# Values estimated by a neural network for real and hypothetical materials (not calculations)

Formula	Functional	Electron barrier [eV]
Fe(110) on YF3(010) (β-YF3 structure)	ML-r2SCAN+rVV10 with HSE06 band edges	3.59